Neural-network predictions for materials that may not exist

Compound	Theory	Remark	Elastic modulus (E) [GPa]
amorphous Ta54P46 at 2.406 g/cm³	ML-r2SCAN+rVV10	a learned potential made the glass	197
non-crystalline Hf₀.₆₉Ba₀.₂₃Si₀.₀₈O₀.₇₉₅N₀.₆₅	ML-r2SCAN+rVV10	a learned potential made the glass	105
non-crystalline Al₉Sb₁₇Se₇₄ (at.%)	ML-r2SCAN+rVV10	a learned potential made the glass	18.5
amorphous Zr85B13Ni2	ML-r2SCAN	a learned potential made the glass; the modulus is about 15% above a fully relaxed glass's	75